## monoclinic NdS₂(100)/hexagonal CdSe(10-10) stack
ML-r2SCAN+rVV10 with HSE06 band edges results
remark: 4f levels left out
band offset VBM(film) − VBM(substrate): 0.02 eV